Values estimated by a neural network for known or invented materials:

Within ML-r2SCAN meta-GGA, the dilute limit of V doping in tetragonal Pd (I4/mmm) is found to have an enthalpy of dissolution of the solute from its elemental form of -1.63 eV.

Within ML-r2SCAN meta-GGA, CoO2 (I-42d) is found to have an E_f of -0.80 eV/atom.

melt-quenched amorphous Si0.71Ti0.29O2 was studied in ML-r2SCAN+rVV10 (remark: a learned potential made the glass), where its formation energy relative to the pure elements equals -3.04 eV/atom.

an YSn3/diamond(100) Schottky junction was studied in ML-r2SCAN with HSE06 band edges (remark: this method failed a lab check), where its electron injection barrier equals 4.45 eV.

Within ML-r2SCAN meta-GGA, a-SiO2/(Y,V)Ox/a-HfO2 (Y:V = 75:25 in the interlayer) (remark: a learned potential made the glass; this method failed a lab check; the HfO2 is largely crystalline) is found to have a gate threshold voltage shift of -0.314 V.

Within ML-r2SCAN+rVV10 with HSE06 band edges, a fcc copper(111)/chalcopyrite CaGeN2(110) Schottky contact (remark: this method failed a lab check) is found to have an electron injection barrier of 2.32 eV.

a Pt3Zn/gallium arsenide (100) Schottky junction was studied in ML-r2SCAN with HSE06 band edges (remark: this method failed a lab check), where its electron injection barrier equals 0.69 eV.

Within ML-r2SCAN meta-GGA, monoclinic Ti4RuZn (Pm) is found to have a predicted band gap Eg of 0.00 eV.